Estimates for ideal, clean interfaces

[ML-r2SCAN+rVV10] Ru(0001) on top of SnS2(0001) (remark: this method failed a lab check: work of separation): work of separation = 2.32 J/m²
[ML-r2SCAN+rVV10] Ni3Ge(111) on top of PdHg(110): work of separation = 2.68 J/m²
[ML-r2SCAN+rVV10] ScPt(111) on top of Nb5N6(0001): work of separation = 3.31 J/m²
[ML-r2SCAN+rVV10] IrGe4(0001) on top of WSi2(110): work of separation = 2.93 J/m²